These calculated values have been blurred a little, so none is exact.

Checked the approximate r²SCAN Eb (positive = bound) for Al(Ga)[0] + v(In)[-3] ⇌ (Al(Ga)-v(In))[-3] for a pair made of gallium-site aluminum and a missing indium atom in InGaZnO4 (P2/m, ordered alloy structure) (remark: Al_Ga–v_In can rearrange into a lower defect) and got about 0.04 eV.
The Eb (positive = bound) for Hf(Y)[+1] + O(i)[-2] ⇌ (Hf(Y)-O(i))[-1] for a pair made of yttrium-site hafnium and a native oxygen interstitial in cubic Y2O3 (Ia-3), according to approximate PBE0, is 0.38 eV.
[approximate HSE] The Eb (positive = bound) for C(Si)[0] + Sn(Si)[0] ⇌ (C(Si)-Sn(Si))[0] for C on Si's site next to Sn on Si's site in diamond cubic Si (Fd-3m) is 0.8 eV.
What does approximate HSE give for the Eb (positive = bound) for Y(Hf)[-1] + v(O)[+1] ⇌ (Y(Hf)-v(O))[0] of a pair made of hafnium-site yttrium and a missing oxygen atom in HfO2 (Pca21)? 0.70 eV.
For reference, the approximate HSE Eb (positive = bound) for EF = Ev + Eg/2 for a pair made of oxygen-site chlorine and aluminum-site magnesium in α-Al2O3 is 0.7 eV.
Q: What is the approximate HSE Eb (positive = bound) for p-type limit, EF = Ev for a pair made of silicon-site magnesium and hydrogen at an interstitial site in 4H-SiC (P63mc)? A: 1.55 eV.
We consider a pair made of oxygen-site nitrogen and oxygen-site nitrogen in θ-Al2O3, for which the approximate HSE Eb (positive = bound) for N(O)[+1] + N(O)[+2] ⇌ (N(O)-N(O))[+3] is 3.3 eV.
Question: For a pair made of silicon-site arsenic and silicon-site boron in 4H-SiC (P63mc), what is the Eb (positive = bound) for As(Si)[+1] + B(Si)[-1] ⇌ (As(Si)-B(Si))[0] in approximate r²SCAN? Answer: 0.45 eV.
Turning to a pair made of a missing oxygen atom and hydrogen at an interstitial site in zircon-type ZrSiO4, the approximate PBE0 Eb (positive = bound) for v(O)[0] + H(i)[-1] ⇌ (v(O)-H(i))[-1] amounts to 0.61 eV.
